Formula, Symmetry, Method, Average electron effective mass [m0]
tetragonal Bi4Pd4Ta3, No. 121, ML-DFT-r2SCAN, 0.44
monoclinic C6H6AuKN4S, No. 14, ML-r²SCAN+rVV10, 2.16
orthorhombic SnLa4Ca2Li2Te11, No. 36, ML-r²SCAN+rVV10, 0.44
orthorhombic Cr2Ba3SbO9, No. 40, ML-r²SCAN+U, 10.0
orthorhombic HfScO2N, No. 24, "ML-HSE06 with spin-orbit coupling where it matters, over all directions", 0.90
orthorhombic CoZnMg2K8Si4, No. 44, ML-DFT-r2SCAN, 1.29
triclinic PtNb2Se5N2O7, No. 2, ML-DFT-r2SCAN, 1.19
Ce2Mn(SeO4)2·6H2O, P21/c, ML-r²SCAN+U, 48
triclinic Na4SO5, No. 2, ML-DFT-r2SCAN, 0.53
triclinic Ti3Lu2Cs2O10, No. 2, ML-r²SCAN+U, 1.92
orthorhombic Y2P4O13, No. 20, ML-r²SCAN+rVV10, 0.57
triclinic C8H16Cl2N2OPtMn, No. 2, ML-r²SCAN+rVV10, 7.7
tetragonal YbOCl (ytterbium oxychloride), No. 129, ML-r²SCAN+rVV10, 17.9
RbSc2Te2I15, P21, ML-r²SCAN+rVV10, 2.48
tetragonal TmLiSbH, No. 129, ML-DFT-r2SCAN, 0.34
monoclinic PaAc2Rb2Se6, No. 12, ML-r²SCAN+rVV10, 6.6
K3As2PO8, P-3m1, ML-r²SCAN+U, 0.57
SrSe, Fm-3m, ML-r²SCAN+rVV10, 0.38
orthorhombic K2CuCl3 (potassium trichlorocuprate(I)), No. 62, ML-r²SCAN+rVV10, 0.43
monoclinic C12H15ClO5, No. 4, ML-r²SCAN+rVV10, 8.6
triclinic NpLiH2I8, No. 2, ML-r²SCAN+rVV10, 6.7
monoclinic RbSbO2, No. 15, ML-r²SCAN+rVV10, 0.82
hexagonal AcCuCO3F2, No. 173, ML-r²SCAN+U, 0.85
Na3TaTi6MnNb3O21, Fdd2, ML-r²SCAN+U, 2.8
triclinic PuRbH2Cl8, No. 2, ML-r²SCAN+rVV10, 22.8
triclinic Y13Ac3O24, No. 1, ML-DFT-r2SCAN, 0.56
orthorhombic Zr2ThN4, No. 62, ML-DFT-r2SCAN, 0.52
orthorhombic TiZnRbOF5, No. 74, ML-DFT-r2SCAN, 8.2
tetragonal U3Sr2B6O20, No. 119, ML-DFT-r2SCAN, 48
AgLiF5, Immm, ML-DFT-r2SCAN, 1.06
monoclinic K4AgSbAsAu, No. 4, ML-r²SCAN+rVV10, 0.44
triclinic Cd2K11Sb5, No. 2, ML-r²SCAN+rVV10, 0.223